Task: estimate the ML-DFT-HSE06 result for the (10-2) surface of AlCrO4F in P21/c (from the bulk band edges).
Answer: ionization potential 10.04 eV

Q: What does ML-DFT-HSE06 give for the (103) face of ordered YOI$_{0.5}$Br$_{0.5}$ in P4mm, No. 99 (from the bulk band edges)?
A: The ionization potential is 6.49 eV.

Task: estimate the ML-DFT-HSE06 result for the (102) surface of RbNbF6 in P42/mcm (from the bulk band edges).
Answer: ionization potential 11.09 eV

Q: What does ML-DFT-HSE06 give for the (0001) surface of RaAl(YO3)F2 in P-62c (from the bulk band edges)?
A: The ionization potential is 6.30 eV.

Q: What does ML-DFT-HSE06 give for the (10$\bar{1}$1) face of ScW$_{2}$N$_{5}$ (scandium tungsten nitride) in R32, No. 155 (from the bulk band edges)?
A: The ionization potential is 6.58 eV.

Q: What does ML-DFT-HSE06 give for the (010) face of Sr$_{2}$SiO$_{4}$ in Pnma, No. 62 (from the bulk band edges)?
A: The ionization potential is 5.90 eV.

Task: estimate the ML-DFT-HSE06 result for the (0001) face of Na$_{3}$TlTe$_{2}$O$_{6}$ in P$\bar{3}$, No. 147 (from the bulk band edges).
Answer: ionization potential 5.29 eV

Q: What does ML-DFT-HSE06 give for the (011) face of NaInTiO$_{4}$ (sodium indium titanium oxide) in Pbcm, No. 57 (from the bulk band edges)?
A: The ionization potential is 6.66 eV.

Task: estimate the ML-DFT-HSE06 result for the (001) surface of In3TaTe4 in Pnma (from the bulk band edges).
Answer: ionization potential 4.94 eV

Task: estimate the ML-DFT-r2SCAN result for the (001) face of MgSrP$_{2}$O$_{7}$ in P$\bar{1}$, No. 2 (from the bulk band edges).
Answer: ionization potential 7.45 eV

Q: What does ML-DFT-r2SCAN give for the (10$\bar{1}$2) face of Pb$_{3}$O$_{2}$S in P$\bar{3}$m1, No. 164 (from the bulk band edges)?
A: The ionization potential is 4.38 eV.

Task: estimate the ML-DFT-r2SCAN result for the (01$\bar{1}$5) face of BaLaPO in R$\bar{3}$m, No. 166 (from the bulk band edges).
Answer: ionization potential 3.14 eV

Task: estimate the ML-DFT-HSE06 result for a (10-1)-oriented Ga(SO4)F surface in C2/c, no. 15 (from the bulk band edges).
Answer: ionization potential 10.49 eV

Task: estimate the ML-r2SCAN+rVV10 result for the (001) face of B$_{8}$H$_{10}$Na$_{2}$N$_{2}$Zn in C2/c, No. 15 (from the bulk band edges).
Answer: ionization potential 5.93 eV

Q: What does ML-r2SCAN+rVV10 give for the (110) face of Sr$_{2}$BiAlSe$_{5}$ (strontium bismuth aluminum selenide) in Cmc2$_{1}$, No. 36 (from the bulk band edges)?
A: The ionization potential is 5.50 eV.

Task: estimate the ML-DFT-r2SCAN result for the (011) face of Cs$_{2}$MgTe$_{2}$ (cesium magnesium telluride) in Ibam, No. 72 (from the bulk band edges).
Answer: ionization potential 4.00 eV